Output of a DFT surrogate for materials that may not exist

ML-r2SCAN with hybrid band edges run on amorphous Ta0.6Ti0.4O2.3 on Ge (remark: a learned potential made the glass; this method failed a lab check) finished: electron injection barrier = 1.39 eV